Read every value below as a machine-learned estimate of what the stated method would give, not as a calculation or measurement. Some random noise has been added.

For HfSiO4 containing Pd at an interstitial site and Ru occupying one Si site as nearest neighbours, the ML-HSE06 defect binding energy (pair and separate parts all uncharged, positive means bound) is 5.3 eV.
The ML-r2SCAN value of the work of separation (relaxed separated slabs minus the joined interface, per unit area, with the impurity on its preferred side) for Ta(110) in contact with wurtzite-type AlN(11-20) across an interface containing Al at an areal density of 3.1 nm^-2 (remark: not checked against measurements) is 2.11 J/m2.
For a system consisting of a film of Re(0001) on MnP-type PdSi(011) with S at a dose of 1.3e15 cm^-2 at the interface (remark: this method has passed no lab check, and failed one on pairs that react), the ML-r2SCAN+rVV10 separation energy per unit area (after relaxation, impurity kept on the side that minimizes the energy) is 0.8 J/m².
Entry for the complex formed when one vanadium atom in an interstitial position joins a vacancy decorated with four Al on adjacent substitutional sites in germanium (remark: all defects neutral): ML-HSE06 interstitial-to-cluster binding energy = 1.83 eV.
